Hf8Cr4InSi7 (#13) by ML-r2SCAN meta-GGA => compression modulus 136 GPa
SrPd4In6 (#121) by ML-r2SCAN meta-GGA => compression modulus 83 GPa
Rh2Si2Se (#62) by ML-r²SCAN+rVV10 => compression modulus 153 GPa
Mn2V2SbP2O13 (Cc) by ML-r²SCAN+U => compression modulus 121 GPa
BiTeO4Cl (#14) by ML-r²SCAN+rVV10 => compression modulus 57 GPa
AcMn2C2N (#139) by ML-DFT (PBEsol) => compression modulus 194 GPa
Sc3HfZrCN4 (P63mc) by ML-r2SCAN meta-GGA => compression modulus 226 GPa
Ti6Zn3N (#36) by ML-r²SCAN+rVV10 => compression modulus 135 GPa
IrZn15 (#187) by ML-r2SCAN meta-GGA => compression modulus 111 GPa
FeCo4Ni3 (Pmmm) by ML-r2SCAN meta-GGA => compression modulus 209 GPa
Pd3Si (C2/c) by ML-r2SCAN meta-GGA => compression modulus 172 GPa
Zr2Ba (P4/nmm) by ML-r²SCAN+D4 => compression modulus 27.6 GPa
Ca5Sn3Bi2Sb (#5) by ML-r²SCAN+rVV10 => compression modulus 40.3 GPa
Zr3Sc2SiPt (#51) by ML-r2SCAN meta-GGA => compression modulus 106 GPa
TiCr3Fe4 (#229) by ML-r2SCAN meta-GGA => compression modulus 124 GPa
RhIr2Ge3 (P6/mmm) by ML-r2SCAN meta-GGA => compression modulus 194 GPa